A fitted model's guesses for possibly hypothetical materials (not calculations).

| crystal | symmetry | case | theory | remark | result |
|---|---|---|---|---|---|
| Ag3RbSe2 | C2/m | - | ML-DFT-r2SCAN | - | ε_inf 7.51 |
| CoLa11N8 | I4/mmm | (001) slab | ML-r2SCAN+rVV10 | - | WF 2.34 eV |
| GaCd7P16 | P1 | temperature: 300 | ML-DFT-r2SCAN | - | isotropic average of the lattice thermal conductivity tensor at 300 K without isotopic disorder (phonon Boltzmann equation, r2SCAN meta-GGA) 3.9 W/(m K) |
| amorphous Ge56As22Se9Ti13 | - | - | ML-r2SCAN+rVV10 | a learned potential made the glass | density 5.08 g/cm^3 |
| Pd3Ta2Se8 | Pbam | substitutional W impurity at the Ta site | ML-DD-RSH-CAM | further charges may be stable | E(0/+) - E_VBM 0.91 eV |
| TaN (100)/1L MoSSe (Se side down) junction | - | - | ML-r2SCAN+rVV10 with HSE06 band edges | this method failed a lab check | electron barrier height 0.45 eV |
| I4/mmm TiAl3(001) on I-42d CuAlS2(110) | - | - | ML-r2SCAN+rVV10 with HSE06 band edges | this method failed a lab check | electron barrier height 1.39 eV |
| MnCsF4 | C2/c | - | ML-HSE06, on the structure from r2SCAN+U | - | ε_inf 2.33 |
| Ti2AlN (0001)/LaN (100) interface | - | - | ML-r2SCAN+rVV10 | this method failed a lab check | work of separation per unit area 2.62 J/m2 |
| MgCr6P4Ir5 | P4332 | (100) surface | ML-RPBE | - | E_ads(H) from RPBE -0.62 eV |
| C6H13ClN2 | Cmc21 | - | ML-DFT-HSE06 | - | predicted band gap 6.25 eV |
| Ra | P63/mmc | dilute Se solute | ML-DFT-r2SCAN | - | enthalpy of dissolution of the solute from its elemental form -2.39 eV |
| MgS/ZnSe1−xTex (x = 0.1875) on In0.3125Ga0.6875As(110) | - | - | ML-HSE06 + SOC | this method failed a lab check | CBO (ZnSe0.8125Te0.1875 relative to MgS) -0.58 eV |
| Ac2CeTl3Te6 | C2/m | Te-on-Ac antisite, at the chemical potential limit most favorable to the defect | ML-r2SCAN with HSE06 band edges | further charges may be stable | formation energy with the Fermi level at midgap 1.03 eV |
| Sn3I4Br2 | P-3m1 | - | ML-r2SCAN+rVV10 | - | effective mass of a hole (m*h) 1.26 m₀ |
| LaPt2 on a ZnSe (001) substrate | - | - | ML-DFT-r2SCAN | - | interfacial energy γ -0.33 J/m2 |
| Y3BaSi4 | Imm2 | - | ML-r2SCAN+rVV10 | - | shear modulus of elasticity 52 GPa |
| Sr2LaSbO6 | R-3 | Sr on La's site, in the growth that favours it most | ML-r2SCAN with HSE06 band edges | further charges may be stable | formation energy with the Fermi level at midgap -0.70 eV |
| amorphous hafnium scandium silicon zirconium oxide (Sc/(Hf+Sc+Si+Zr) = 0.26, Si/(Hf+Sc+Si+Zr) = 0.15, Zr/(Hf+Sc+Si+Zr) = 0.13) | - | - | ML-r2SCAN with HSE06's shift | a learned potential made the glass; this method failed a lab check | predicted Tauc gap 5.49 eV |
| PtAg8Mg2 | Immm | - | ML-DFT-r2SCAN | - | bare plasma frequency ωpl 6.32 eV |
| ZnZr2P | Cmcm | (010) slab | ML-DFT-r2SCAN | - | E_surf 1.53 J/m2 |
| SnMgRh2 | Fm-3m | Mg–Sn exchange defect, charge: 0 | ML-DFT-r2SCAN | - | antisite pair formation energy (nearby sites) 0.88 eV |
| SrMg (100)/CaTiO3 (010) interface | - | - | ML-r2SCAN+rVV10 with HSE06 band edges | this method failed a lab check | electron barrier height 0.05 eV |
| RuB2 on InAlP2(001) | - | - | ML-r2SCAN with HSE06 band edges | this method failed a lab check | electron barrier height 1.09 eV |
| LuKGe2O6 | C2/c | - | ML-DFT-r2SCAN | - | shear modulus of elasticity 46.5 GPa |
| Ca5Sb2S2 | Cmce | (100) slab | ML-r2SCAN+rVV10 | - | IP 4.00 eV |
| Ga (010) on LiGaO2 (100) | - | - | ML-r2SCAN+rVV10 with HSE06 band edges | - | electron barrier height 1.47 eV |
| Si0.5Ca0.34P0.16O1.74 glass | - | - | ML-r2SCAN+rVV10 | a learned potential made the glass | density 2.67 g/cm^3 |
| NbCdO3F | P21/m | - | ML-DFT-r2SCAN | - | E_form -2.56 eV/atom |
| Sr2ZnZrS5 | Cmc21 | neutral S vacancy, S-rich | ML-r2SCAN+rVV10 | - | formation energy 3.08 eV |
| Zn3MgCa2P4 | P-3m1 | (01-13) slab | ML-RPBE | - | E_ads of OH (RPBE) -0.08 eV |
| Se0.5Ge0.47Te0.03 glass | - | - | ML-r2SCAN with HSE06's shift | a learned potential made the glass; this method failed a lab check | predicted Tauc gap 0.94 eV |